Neural-network predictions for materials that may not exist (not calculations).

| Formula | Theory | Remark | Work of separation [J/m²] |
|---|---|---|---|
| tetragonal WSi2 (001) on cubic V3Si (100) | ML-r²SCAN+rVV10 | this method failed a lab check | 4.65 |